Estimates, from a fitted model

For each compound: ML-estimated band gap energy [eV]; ML-estimated thermal conductivity [W/(cm K)]; ML-estimated highest phonon frequency [cm⁻¹]
Cs1 P5 S8: 2.63 0.0148 577
DyBiIn2O6: 2.87 0.0163 648
cubic Pr2 Ru2 S7 (#227): 0.64 0.0231 391
Mg0.34Ni0.66O: 3.85 0.157 516
B0.94Pd0.06As: 1.34 0.86 749
C2/c P2Ni0.2Pd0.8: 0.54 0.106 485
cubic Sm0.73Y0.27H3 (#225): 2.36 0.0353 1575
Si0.47Ge0.53: 1.03 0.93 444
Li1 Rb1 S2 Zn1: 3.76 0.0178 415
Cs1 Mg1 N1: 1.61 0.0297 515
Ce0.8Gd0.2Zn3P3: 0.54 0.0282 348
P0.2Zr0.8Se2: 1.17 0.0162 394
Nd0.5Pr1.5SO2: 3.89 0.0468 447
Zn0.66Mg0.34Ga2O4: 4.64 0.080 730
Ba1 Co1 F1 S1: 1.27 0.0213 346
Zn0.89Mn0.11Ga2Se4: 2.41 0.0323 266